Machine-learning estimates, not calculations

| crystal | method | work of separation [J/m²] |
|---|---|---|
| film of orthorhombic Pd₃S (001) on hexagonal SrPd₅ (10-10) | ML-estimated r2SCAN+rVV10 | 2.7 |